Calculated results with some random noise added

[approximate HSE06] hexagonal La2O3, complex of Y substituting for La and interstitial O: binding energy, neutral complex from neutral partners = 0.46 eV